# Output of a DFT surrogate for known or invented materials

[ML-r2SCAN+rVV10] Sr2Th2SnTe3P5 (Cm): shear modulus = 27 GPa
[ML-r2SCAN] NiMo2Ti3 (P4/mmm): shear modulus = 36 GPa
[ML-r2SCAN] Sn2Li3Ba4Sb3P2 (P21): shear modulus = 22 GPa
[ML-r2SCAN] Ga4Au8Er (I4/mmm): shear modulus = 21 GPa
[ML-r2SCAN+rVV10] Al2Be5Te4 (I41/amd): shear modulus = 40 GPa
[ML-r2SCAN] Ca2PbGe2 (Cmcm): shear modulus = 26 GPa
[ML-r2SCAN+rVV10] RhCa15Se24 (P1): shear modulus = 22 GPa
[ML-r2SCAN] BaZn4Ga2 (Cmmm): shear modulus = 31 GPa
[ML-r2SCAN] Ag5Sn3Bi3Ir3Au3 (F-43m): shear modulus = 24 GPa
[ML-r2SCAN] SnSc2C (R3m): shear modulus = 66 GPa
[ML-r2SCAN] Cs7TaS6O24 (R-3): shear modulus = 10 GPa
[ML-r2SCAN] Pd2Cu3Co3Ba8 (Fmm2): shear modulus = 10 GPa
[ML-r2SCAN+rVV10] CeHfGe4C12 (Ima2): shear modulus = 39 GPa
[ML-r2SCAN+rVV10] AgIBr (C2): shear modulus = 6 GPa
[ML-r2SCAN+rVV10] C8H20Br4N2Pb (P21/c): shear modulus = 6 GPa
[ML-r2SCAN] Ga2CaBa2Ge2 (Immm): shear modulus = 28 GPa